Calculated results with some random noise added

| Crystal | Symmetry | Case | Theory | Result |
|---|---|---|---|---|
| HfO2 (hafnium dioxide) | Pca2_1 | Al_{Hf}–Y_{Hf} | approximate HSE06 | binding energy (positive if they attract) (between neutral defects) 1.39 eV |
| SiC | F-43m | S migration by the vacancy mechanism, 3C, on Si's site, paired with a vacancy of Si, charge 0, unpaired electrons: 2 | approximate HSE06 | migration barrier (in all three dimensions) 4.45 eV |